Predictions of a model fitted to DFT for known or invented materials

According to ML-r²SCAN+rVV10 shifted to the HSE06 gap, CdGe$_{3}$Br$_{8}$ (space group R$\bar{3}$m, No. 166) has a birefringence at long wavelengths of 0.087.